# Neural-network predictions

the potassium tantalate/sodium antimonate interface, (001) orientation, at the in-plane lattice constant of NaTa₀.₂₅Sb₀.₇₅O₃ was studied in an ML model of a dielectric-dependent hybrid+SOC (remark: this method failed a lab check), where its valence band offset E_v(KTaO₃) − E_v(NaSbO₃) equals 0.70 eV. Mg₂CdO₃ in No. 164 was studied in ML-GW (G₀W₀@r2SCAN), where its estimated band gap equals 4.43 eV.